Estimates, from a fitted model

For each compound: ML-estimated lattice constant a [nm]; ML-estimated melting point T_m [kelvins]; ML-estimated volume per atom [Å³]; ML-estimated Debye temperature [K]; ML-estimated isotropic shear modulus [gigapascals]
Gd2CrTeO7 (Fd-3m) | 0.908 1972 12.36 444 75
PrCu4Ga (P6/mmm) | 0.5379 1191 15.61 297 40
Y2Ti3Si4 (P41212) | 0.673 2089 17.60 507 76
Ru$_{0.99}$Co$_{0.01}$Ge (P2$_{1}$3, cubic) | 0.5057 1770 14.10 387 79
La$_{2}$Ni (I4/mcm, tetragonal) | 0.848 905 27.6 163 13
PdS6As2 (P-31m) | 0.5846 737 20.8 235 17
CeFeSb$_{3}$ (I4mm, tetragonal) | 0.5792 1354 24.0 232 40
EuMg$_{2}$Au$_{4}$ (I4/mmm, tetragonal) | 0.749 1204 20.0 175 27
EuPt (Pm$\bar{3}$m, cubic) | 0.4348 1872 23.9 174 31
CsK$_{2}$RhF$_{6}$ (Fm$\bar{3}$m, cubic) | 0.887 1072 17.77 254 17
Y$_{2}$SnTe (P6$_{3}$/mmc, hexagonal) | 0.4816 2118 29.6 252 34
GdNiAl$_{4}$P$_{2}$ (R$\bar{3}$m, rhombohedral) | 0.4038 1539 18.13 431 58
CeSc3Bi (Pm-3m) | 0.4527 1757 26.8 236 32
Pt$_{0.98}$Mg$_{0.02}$ (Fm$\bar{3}$m, cubic) | 0.4814 1944 15.08 237 64
Sr$_{2}$Ag$_{6}$P$_{5}$ (I4/mmm, tetragonal) | 0.4472 1219 19.86 227 33
SmFe2Si2 (I4/mmm) | 0.3973 1789 15.72 424 71
Co$_{2}$H$_{8}$S$_{3}$N$_{2}$O$_{12}$ (P2$_{1}$3, cubic) | 0.841 653 9.67 410 20
Pd$_{3}$Cd$_{3}$AgF$_{20}$ (P6$_{3}$/m, hexagonal) | 0.6007 758 13.53 241 16
Ta2MnNi3 (Fd-3m) | 0.6145 1825 13.29 361 100
ZrAg$_{2}$P$_{2}$ (P$\bar{3}$m1, trigonal) | 0.3941 1450 18.05 279 45
LaGa$_{2}$O$_{4}$F (P4/mmm, tetragonal) | 0.4928 1862 12.51 433 57
ErCu2Si2 (I4/mmm) | 0.3950 1713 15.48 405 70
AlTl$_{3}$H$_{6}$ (I4$_{1}$/a, tetragonal) | 0.914 432 16.65 149 8
Sr3Cu4Ge16 (I4/mmm) | 0.796 917 20.1 293 32
rubidium hexabromoplatinate (Rb$_{2}$PtBr$_{6}$) (Fm$\bar{3}$m, cubic) | 1.078 805 31.5 124 7.1
Ge$_{2}$As$_{2}$Te$_{2}$S$_{3}$ (P$\bar{3}$m1, trigonal) | 0.4302 765 24.0 221 20
Ba$_{6}$H$_{2}$Mn$_{2}$Ru$_{2}$O$_{17}$ (P6$_{3}$/mmc, hexagonal) | 0.6045 1464 13.79 329 41
CuCoAs$_{2}$ (P4/nmm, tetragonal) | 0.3737 1031 14.82 304 50
CeTe$_{5}$ (P6/mmm, hexagonal) | 0.6176 1133 32.8 164 18
NdMgPO (P4/nmm) | 0.4078 2085 18.29 414 57
Hf$_{3}$PbMg (Pm$\bar{3}$m, cubic) | 0.5309 1676 22.2 226 51
Li$_{2}$MgF$_{4}$ (R$\bar{3}$, rhombohedral) | 0.947 1040 10.30 555 34